Machine-learning estimates, not calculations

| crystal | theory | separation work [J m⁻²] |
|---|---|---|
| tetragonal TaO2 (100)/hexagonal Ta2AlC (0001) interface | surrogate r2SCAN+rVV10 | 3.13 |
| hcp Tl (0001)/hexagonal VB2 (10-12) interface | surrogate r2SCAN+rVV10 | 1.97 |